Approximate values from a learned model for materials that may not exist:

With an ML model of the study of adsorption in HSE06+D4 (starting from r2SCAN's structures), we obtain for a (11-20)-oriented surface of CdAl<sub>4</sub>P<sub>4</sub>Se [R3m] an energy of adsorption of OH from the D4-corrected HSE06 hybrid functional of -0.25 eV. Calculations on P2MoO8 [P1] with ML-r2SCAN+rVV10 yield a m<sub>h</sub>* of 7.6 m_0.